Estimated by a model fitted to DFT

- HfO2 (space group Pca21), Lu on Hf's site next to a vacancy of O: estimated HSE06 (remark: shallow levels aren't counted) (+2/+1) CTL above the VBM 0.35 eV